ML-r2SCAN, quasi-harmonic to first order gives ErCr2Zn2 in I-43m a mean linear thermal expansion at 300 K by r2SCAN of 14 10⁻⁶/K.
ML-DFT-r2SCAN predicts that Nb2Ge3 in R-3m has a predicted band gap of 0.0 eV.
ML-DFT-r2SCAN gives BePdAs in F-43m (remark: without LO-TO splitting) a highest zone-center phonon of 385 cm-1.
ML-r2SCAN+rVV10 gives P21/c XeF4(10-2) on Immm Na2PtO2(011) (remark: this method failed a lab check) a work of separation of 1.5 J/m².
ML-r2SCAN with HSE06's shift predicts that 71HfO2·16.8Nb2O5·12.3B2O3 glass (remark: a learned potential made the glass; this method failed a lab check) has a predicted Tauc gap of 4.4 eV.
ML-DFT-r2SCAN predicts that Rb2NaAuH6 in P-3m1 (at 300 K) has an isotopically pure lattice thermal conductivity of 1.5 W/(m K).
ML-r2SCAN+rVV10 gives InCr5Se8 in Cm a hole mass of 1.6 m_e.
ML-r2SCAN+rVV10 with HSE06 band edges gives a film of silver(111) on strontium hydride (100), coincidence cell 2 (remark: this method failed a lab check) an electron barrier of 1.6 eV.
ML-r2SCAN with HSE06 band edges gives N on Se's site in CaGa2Se4 in Fddd (remark: further charges may be stable) a transition level above valence band (0/-1) of 0.6 eV.
ML-r2SCAN+rVV10 predicts that ordered Hg0.2Zn0.8Se in I-4 has a bulk modulus of 65 GPa.
ML-DFT-r2SCAN gives Mn5Sb2In (100) in I4/mmm a surface energy of 0.8 J/m2.
an ML model of a dielectric-dependent hybrid with spin–orbit coupling gives the KSb0.5Nb0.5O3/Sr0.5Ba0.5TiO3 heterojunction (substrate: K0.5Ag0.5NbO3(001)) (remark: this method failed a lab check) an electron barrier from the first layer into the second of -0.7 eV.
ML-DFT-r2SCAN gives Ca2PdAu in P21/m a shear modulus of 24 GPa.
ML-DFT-HSE06 predicts that AgCrSnS3 in Cmcm has an electronic permittivity of 10.
ML-DFT-r2SCAN predicts that an isolated Si impurity in Ag in Fm-3m has a heat of solution from its element of 0.9 eV.
ML-DFT-r2SCAN gives RhAu4 (231) in I4/m a surface energy of 1.2 J/m2.
ML-r2SCAN with HSE06 band edges predicts that V(Mg) in CaMg2N2 in P-3m1 (in the growth that favours it most) (remark: further charges may be stable) has a formation energy with Fermi level in mid gap of 2.0 eV.
ML-r2SCAN with HSE06 band edges predicts that C(N) in Sr7SiN6 in Pbcn (remark: further charges may be stable) has a transition level above valence band (0/-1) of 1.5 eV.
ML-DFT-r2SCAN predicts that HfB2O5 in C2/c has a static dielectric constant of 9.
ML-DFT-HSE06 gives TlLa7In3IrSb4O28 in P1 a predicted band gap of 1.6 eV.
an ML model of a dielectric-dependent hybrid with spin–orbit coupling predicts that the PbTi0.25Zr0.75O3/Sr0.5Pb0.5Zr0.75Ti0.25O3 heterojunction (substrate: Sr0.5Pb0.5Hf0.75Ti0.25O3(001)) (remark: this method failed a lab check) has a hole barrier from the first layer into the second of 0.0 eV.
an ML model of a dielectric-dependent hybrid with spin–orbit coupling gives NaTaO3/KNbO3 on LaScO3(001) (remark: this method failed a lab check) an electron barrier from the first layer into the second of -0.9 eV.
ML-DFT-r2SCAN predicts that a dilute Sb solute in Pd in Fm-3m has a heat of solution from its element of -1.7 eV.
ML-DFT-r2SCAN predicts that Sr4ZrO6 in R-3c has an electron effective mass of 1.4 m_e.
ML-DFT-r2SCAN gives 67SiO2·8.1Al2O3·14.1BaO·10.8ZrO2 glass (remark: a learned potential made the glass) a static dielectric constant of 7.0.
ML-r2SCAN+rVV10 gives monolayer phosphorene on Cu(111) a unrelaxed work of separation of 1.5 J/m².
ML-DFT-PBEsol gives La2IrO5 in P3m1 a shear modulus of 48 GPa.
ML-r2SCAN+rVV10 with HSE06 band edges gives monolayer SnS2 on NbC(100) (remark: this method failed a lab check) an electron barrier of 0.1 eV.
ML-DFT-r2SCAN predicts that Ag3SCl in Cmcm has an electronic permittivity by r2SCAN of 6.4.
ML-DFT-r2SCAN predicts that TiZn16 (001) in Cmcm has a work function of 4.3 eV.
ML-HSE06 with spin–orbit coupling gives the In0.1875Al0.8125As0.8125Sb0.1875/GaP0.3125As0.6875 heterojunction (substrate: GaAs0.5625Sb0.4375(110)) (remark: this method failed a lab check) a hole barrier from the first layer into the second of -0.2 eV.
ML-r2SCAN+rVV10 predicts that 71.8ZrO2·28.2Bi2O3 glass (remark: a learned potential made the glass) has a formation energy of -2.7 eV/atom.